Surrogate-model predictions

According to ML-estimated r2SCAN+rVV10, Pnma HfSi(210) on F-43m BeSe(100) (remark: this method failed a lab check: work of separation) has an ideal work of separation of 1.36 J/m2.
According to ML-estimated r2SCAN+rVV10, a 413 MAX phase AlTi₄N₃(0001)/monoclinic SrNb₂O₆(010) stack (remark: this method failed a lab check: work of separation) has an ideal work of separation of 2.69 J/m2.
At the ML-estimated r2SCAN+rVV10 level, P42/mnm SnO2(100) on F-43m YNiBi(110) shows an ideal work of separation of 1.79 J/m2.
According to ML-estimated r2SCAN+rVV10, an orthorhombic ThS₂(100)/cubic TlBr(110) stack has an ideal work of separation of 0.5 J/m2.
According to ML-estimated r2SCAN+rVV10, a fcc Ag(100)/L12 VRh₃(100) stack has an ideal work of separation of 3.39 J/m2.
According to ML-estimated r2SCAN+rVV10, Pnma BaBr2(100) on I4/mmm Ca4P2O(001) has an ideal work of separation of 0.33 J/m2.
At the ML-estimated r2SCAN+rVV10 level, P6/mmm TaB2(10-11) on Pnma SrCaSi(100) (remark: this method failed a lab check: work of separation) shows an ideal work of separation of 1.29 J/m2.
At the ML-estimated r2SCAN+rVV10 level, an orthorhombic Ru₅Si₃(010)/rhombohedral RbLuSe₂(0001) stack (remark: this method failed a lab check: work of separation) shows an ideal work of separation of 0.51 J/m2.
According to ML-estimated r2SCAN+rVV10, a hexagonal Ru(10-11)/α-Li₃N(10-10) stack (remark: this method failed a lab check: work of separation) has an ideal work of separation of 1.97 J/m2.
At the ML-estimated r2SCAN+rVV10 level, Cmcm NbB(111) on I41/amd Sn(110) shows an ideal work of separation of 2.4 J/m2.
According to ML-estimated r2SCAN+rVV10, a tetragonal TiGa₃(001)/cubic AlP(110) stack (remark: this method failed a lab check: work of separation) has an ideal work of separation of 1.82 J/m2.
At the ML-estimated r2SCAN+rVV10 level, a 1T-PdTe₂(0001)/hexagonal NiAs(10-11) stack shows an ideal work of separation of 1.31 J/m2.
According to ML-estimated r2SCAN+rVV10, P42/mnm MoO2(101) on Fm-3m CaO(100) (remark: this method failed a lab check: work of separation) has an ideal work of separation of 1.14 J/m2.
At the ML-estimated r2SCAN+rVV10 level, Bi(0001) on S-ended Ti2SC(0001) (211 MAX structure) (remark: this method has passed no lab check, and failed one on pairs that react) shows an ideal work of separation of 0.65 J/m2.
According to ML-estimated r2SCAN+rVV10, an orthorhombic BaSiN₂(010)/monoclinic Ba₂ZnO₃(001) stack has an ideal work of separation of 0.69 J/m2.
At the ML-estimated r2SCAN+rVV10 level, Ce(001) on TaN-ended TaN(10−11) (tungsten carbide structure) (remark: this method has passed no lab check, and failed one on pairs that react) shows an ideal work of separation of 3.44 J/m2.